Surrogate-model predictions

We ran ML-HSE06 on the nearest-neighbour pair of a single Ag atom replacing Zr and the Zr vacancy in monoclinic ZrO2 in P21/c (remark: shallow levels aren't counted) and found that its location of ε(-6/-7) above the valence band edge is 2.73 eV.